Surrogate-model predictions

When a P_O substitution beside a Nb atom occupying a Hf site in m-HfO2 is calculated with surrogate HSE06, the binding energy (Fermi level at the conduction band's bottom) is 0.24 eV.